ML PtTe₂ on an Os(0001) electrode by ML-r²SCAN+rVV10 => unrelaxed work of separation 1.8 J/m²